Values estimated by a neural network for materials that may not exist

Sc2Pt4AlSi (Amm2) / ML-DFT (r2SCAN) / elastic constant C13: 123 GPa
P63/mmc SrIn2P2(0001)/Pnnm RuSb2(010), coincidence cell 2 / ML-r2SCAN+rVV10 / interface dipole: -0.38 eV
C12H10Cl2MoNaO5 (P-1) / ML-r2SCAN+rVV10 shifted to the HSE06 gap / photon energy hν at the 10 per micron onset of direct absorption: 3.17 eV
TiGa2(PO4)3 (C2) / ML-r2SCAN+U / estimated E_g^SOC: 2.23 eV
KTe (potassium telluride) (I41/acd), 300 K / ML-DFT (r2SCAN) / lattice contribution to the thermal conductivity: 0.68 W/(m K)
La3Mn4Si4 (lanthanum manganese silicide) (Immm) / ML-DFT (r2SCAN) / lowest plasmon energy: 14.2 eV
Ag-Cu compound Ag6Cu5 (C2/m) / ML-DFT (r2SCAN) / spectral width of the indefinite-permittivity range: 0.000 eV
PrOF (P4/nmm), (001)-oriented surface / ML-DFT (r2SCAN) (remark: 4f levels left out) / estimated electronic band gap of the surface: 4.97 eV